# Approximate values from a learned model for possibly hypothetical materials (not simulated directly)

K6Na4Ag5As5 (Cmcm) by ML-r²SCAN shifted to the HSE06 gap -> ideal solar cell efficiency for a 0.5 μm thick absorber with direct absorption only 25.5 %
Sr$_{2}$VCu$_{4}$As$_{3}$O$_{16}$ (P$\bar{1}$, #2) by ML-r²SCAN shifted to the HSE06 gap -> ideal solar cell efficiency for a 0.5 μm thick absorber with direct absorption only 0.3 %
SrY2NiW4S12 (R3m) by ML-r²SCAN+rVV10 shifted to the HSE06 gap -> ideal solar cell efficiency for a 0.5 μm thick absorber with direct absorption only 26.1 %
Ta$_{2}$SiO$_{7}$ (P$\bar{1}$, #2) by ML-r²SCAN shifted to the HSE06 gap -> ideal solar cell efficiency for a 0.5 μm thick absorber with direct absorption only 0.1 %
C$_{14}$H$_{20}$MnN$_{8}$O$_{8}$ (P$\bar{1}$, #2) by ML-r²SCAN+rVV10 shifted to the HSE06 gap -> ideal solar cell efficiency for a 0.5 μm thick absorber with direct absorption only 0.8 %
Mg$_{3}$Al$_{2}$N$_{4}$ (Pnna, #52) by ML-r²SCAN shifted to the HSE06 gap -> ideal solar cell efficiency for a 0.5 μm thick absorber with direct absorption only 0.4 %
Ba$_{16}$Sn$_{7}$GeO$_{32}$ (C2/m, #12) by ML-r²SCAN shifted to the HSE06 gap -> ideal solar cell efficiency for a 0.5 μm thick absorber with direct absorption only 0.0 %
Li$_{2}$Ca$_{2}$GeTe$_{4}$ (Fmm2, #42) by ML-r²SCAN+rVV10 shifted to the HSE06 gap -> ideal solar cell efficiency for a 0.5 μm thick absorber with direct absorption only 24.4 %
KHSnO$_{3}$ (P2$_{1}$2$_{1}$2$_{1}$, #19) by ML-r²SCAN shifted to the HSE06 gap -> ideal solar cell efficiency for a 0.5 μm thick absorber with direct absorption only 0.0 %
Cs$_{2}$RbEuF$_{6}$ (Fm$\bar{3}$m, #225) by ML-r²SCAN shifted to the HSE06 gap -> ideal solar cell efficiency for a 0.5 μm thick absorber with direct absorption only 0.1 %
Mo3SCl6O6F8 (Pmc21) by ML-r²SCAN+rVV10 shifted to the HSE06 gap -> ideal solar cell efficiency for a 0.5 μm thick absorber with direct absorption only 2.5 %
LiAl$_{3}$(HSO$_{3}$)$_{6}$(SO$_{3}$)$_{2}$ (R$\bar{3}$, #148) by ML-r²SCAN+U shifted to the HSE06 gap -> ideal solar cell efficiency for a 0.5 μm thick absorber with direct absorption only 0.0 %
K$_{3}$Na$_{2}$TlCl$_{6}$ (C2/m, #12) by ML-r²SCAN+rVV10 shifted to the HSE06 gap -> ideal solar cell efficiency for a 0.5 μm thick absorber with direct absorption only 0.0 %
Ba$_{3}$H$_{2}$Si$_{2}$O$_{6}$ (P$\bar{3}$m1, #164) by ML-r²SCAN+rVV10 shifted to the HSE06 gap -> ideal solar cell efficiency for a 0.5 μm thick absorber with direct absorption only 0.0 %
Ce$_{2}$MnGa$_{4}$Pb$_{2}$Br$_{22}$ (P$\bar{4}$2m, #111) by ML-r²SCAN+U+rVV10 shifted to the HSE06 gap -> ideal solar cell efficiency for a 0.5 μm thick absorber with direct absorption only 0.6 %
Na$_{3}$Y$_{3}$PdO$_{8}$ (R$\bar{3}$m, #166) by ML-r²SCAN shifted to the HSE06 gap -> ideal solar cell efficiency for a 0.5 μm thick absorber with direct absorption only 0.7 %
Lu$_{4}$As$_{2}$Se$_{3}$ (P$\bar{3}$m1, #164) by ML-r²SCAN+rVV10 shifted to the HSE06 gap -> ideal solar cell efficiency for a 0.5 μm thick absorber with direct absorption only 8.0 %
Cs$_{2}$Na$_{3}$CuO$_{4}$F$_{2}$ (P1, #1) by ML-r²SCAN shifted to the HSE06 gap -> ideal solar cell efficiency for a 0.5 μm thick absorber with direct absorption only 3.1 %
SnCl2·2H2O (P21/c) by ML-r²SCAN+rVV10 shifted to the HSE06 gap -> ideal solar cell efficiency for a 0.5 μm thick absorber with direct absorption only 0.0 %
FrLiZnS$_{2}$ (P$\bar{1}$, #2) by ML-r²SCAN shifted to the HSE06 gap + spin-orbit coupling -> ideal solar cell efficiency for a 0.5 μm thick absorber with direct absorption only 1.5 %
MnAs$_{2}$O$_{6}$ (P$\bar{3}$1m, #162) by ML-r²SCAN+U shifted to the HSE06 gap -> ideal solar cell efficiency for a 0.5 μm thick absorber with direct absorption only 0.0 %
MgBi2O4 (I-42m) by ML-r²SCAN+rVV10 shifted to the HSE06 gap -> ideal solar cell efficiency for a 0.5 μm thick absorber with direct absorption only 3.3 %
CuNbI$_{6}$ (C2, #5) by ML-r²SCAN+rVV10 shifted to the HSE06 gap -> ideal solar cell efficiency for a 0.5 μm thick absorber with direct absorption only 29.3 %
Ba$_{2}$Bi$_{2}$P$_{2}$H$_{4}$Pd$_{3}$ (P2$_{1}$, #4) by ML-r²SCAN shifted to the HSE06 gap -> ideal solar cell efficiency for a 0.5 μm thick absorber with direct absorption only 16.7 %